Estimates, from a fitted model

# ML-estimated relative permittivity; ML-estimated volume per atom [Å³]; ML-estimated band-gap energy [electron volts]
BaNb$_2$Bi$_2$O$_9$: 180 14.0 3.4
Li3Sm2Br9: 9.9 27 4.6
CaH$_2$N$_2$O$_5$: 5.5 11.4 4.3
Ca$_2$TiO$_4$: 39.6 12.3 3.9
K$_2$CdBr$_4$: 6.7 34 4.3
SrEuO3 (Pnma): 19.6 15.2 3.0
Ti$_{0.25}$Zr$_{0.25}$Hf$_{0.1875}$Si$_{0.0625}$Sn$_{0.25}$O$_2$: 27.6 11.4 3.6
Sr$_2$C: 18.3 30 1.3
La$_3$CoO$_6$: 19.3 14.8 2.3
NaSn$_2$BiO$_6$: 27.5 12.8 3.1
Ca$_3$Fe$_2$As$_4$O$_{16}$: 10.7 12.7 2.4
Sr$_2$PCl: 11.2 30 2.2
TaTiScO6: 39.5 11.5 3.7
Sc$_2$Er$_3$S$_7$: 19.3 21 2.1
Na$_3$Y$_2$H$_{15}$Cu$_3$: 11.8 10.0 2.2
SrLi$_2$TiO$_4$: 11.8 11.8 4.7
Er$_2$Cr$_2$NiSeO$_9$: 11.8 11.6 2.7
Rb$_3$Nb$_2$Ni$_3$F$_{19}$: 6.1 15.0 4.2
RbCrO$_2$: 10.4 13.1 2.8
ErZnO$_3$: 14.8 12.4 4.0
Br2O5: 8.1 15.9 3.8
PbH$_2$Br$_2$O$_7$: 9.8 14.1 3.9
Te0.2W0.8O2 (P21/c): 23.7 14.7 1.5
DyFeS$_3$: 20.2 19.1 0.8
Li$_3$Pr(AsO$_4$)$_2$: 10.6 11.9 5.3
Sr$_2$Pr$_2$W$_4$Se$_5$O$_{24}$: 13.4 14.8 3.6
Ba$_2$CeRuO$_6$: 27.1 15.0 1.4
CoYGeO$_4$(OH): 11.6 10.9 3.2
CaSc$_2$(PN$_4$)$_2$: 14.6 11.6 3.2
NaSnTe$_4$Y: 15.3 34 0.9
Ba$_3$Cr$_2$(SiO$_4$)$_3$: 9.3 13.7 3.3
orthorhombic K$_2$ZnSiO$_4$ (Pmn2$_1$): 7.6 14.7 5.3